# Properties predicted by machine learning for materials that may not exist

- amorphous Ni66Al34 oxynitride with 32% N: ML-r2SCAN+rVV10 (remark: a learned potential made the glass) formation energy E<sub>f</sub> -1.57 eV per atom
- amorphous Ba35Al35Ta30 oxide: ML-r2SCAN+rVV10 (remark: a learned potential made the glass) formation energy E<sub>f</sub> -3.23 eV per atom
- melt-quenched amorphous Hf<sub>0.61</sub>W<sub>0.19</sub>Ge<sub>0.17</sub>Nb<sub>0.03</sub>O<sub>x</sub>: ML-r2SCAN+rVV10 (remark: a learned potential made the glass) formation energy E<sub>f</sub> -2.99 eV per atom
- amorphous Hf48La37Mo15 oxide: ML-r2SCAN+rVV10 (remark: a learned potential made the glass) formation energy E<sub>f</sub> -3.51 eV per atom
- melt-quenched amorphous B<sub>0.47</sub>Mo<sub>0.39</sub>Ge<sub>0.14</sub>: ML-r2SCAN (remark: a learned potential made the glass) formation energy E<sub>f</sub> 0.01 eV per atom
- melt-quenched amorphous In<sub>0.77</sub>Ga<sub>0.14</sub>Zn<sub>0.06</sub>Al<sub>0.03</sub>O<sub>x</sub>: ML-r2SCAN+rVV10 (remark: a learned potential made the glass) formation energy E<sub>f</sub> -1.84 eV per atom
- melt-quenched amorphous Zn<sub>0.5</sub>Sb<sub>0.34</sub>As<sub>0.16</sub>: ML-r2SCAN+rVV10 (remark: a learned potential made the glass) formation energy E<sub>f</sub> 0.04 eV per atom
- amorphous K72P15La13 oxide: ML-r2SCAN+rVV10 (remark: a learned potential made the glass) formation energy E<sub>f</sub> -2.40 eV per atom